{"formula": "monoclinic Zn₄Cr₃Ir₉", "sg": "C2/c", "xc": "ML-r²SCAN, quasi-harmonic to first order", "average linear CTE at 300 K (r2SCAN) [×10⁻⁶ K⁻¹]": 8}
{"formula": "orthorhombic GeBi₆TeAu₄", "sg": "Imma", "xc": "ML-r2SCAN", "average linear thermal expansion coefficient at 300 K [×10⁻⁶ K⁻¹]": 16}